ML-r2SCAN+rVV10 predicts that amorphous Zn55Ge27Ta12Se6 oxide (remark: a learned potential made the glass) has a density ρ of 5.60 g/cm3.
ML-DFT-r2SCAN gives the (110) surface of RuZn2 (I4/mmm) an E<sub>surf</sub> of 1.41 J/m².
ML-DFT-r2SCAN predicts that the (100) surface plane of Th<sub>3</sub>SbAs<sub>3</sub> (P2<sub>1</sub>3) (from the bulk band edges) has an ionisation energy of 4.34 eV.
an ML model of a dielectric-dependent hybrid+SOC gives the LaAl<sub>0.5</sub>Lu<sub>0.5</sub>O<sub>3</sub>/LaIn<sub>0.25</sub>Lu<sub>0.75</sub>O<sub>3</sub> heterojunction on a (001) KTaO<sub>3</sub> substrate (remark: this method failed a lab check) a valence band step from LaIn<sub>0.25</sub>Lu<sub>0.75</sub>O<sub>3</sub> to LaAl<sub>0.5</sub>Lu<sub>0.5</sub>O<sub>3</sub> of -0.20 eV.
ML-DFT-r2SCAN gives amorphous HfO<sub>2</sub> covered by HfMo (remark: a learned potential made the glass; this method failed a lab check) a gate electrode EWF of 3.58 eV.
an ML model of the study of a defect (r2SCAN, against HSE06's band edges) predicts that strontium on the titanium site in Sr<sub>2</sub>TiO<sub>4</sub> (P4<sub>3</sub>22) (remark: further charges may be stable) has a defect formation energy at mid-gap under the most favorable growth conditions of 2.63 eV.
ML-DFT-r2SCAN predicts that the (100) surface plane of Gd<sub>2</sub>Te<sub>2</sub>O<sub>7</sub> (Fd-3m) has an ionisation energy of 4.49 eV.
ML-DFT-r2SCAN gives Sc<sub>2</sub>Cu<sub>2</sub>Zn (P4/mbm) a formation enthalpy of -0.28 eV per atom.
ML-r2SCAN+U gives PtFe2O6 (Pnnm) (remark: without LO-TO splitting) a highest optical phonon frequency at Γ of 676 cm-1.
ML-r2SCAN, without spin-orbit coupling, over all directions predicts that BaAl2In2Se7 (P-6m2) has a m<sub>e</sub>* of 0.238 mₑ.
ML-DFT-r2SCAN predicts that the (221) surface plane of ScRh<sub>3</sub>Si (Pm-3m) has a WF of 4.38 eV.
ML-DFT-r2SCAN gives Ba3Fe2TiO9 (P-3m1) a plasma frequency of 1.54 eV.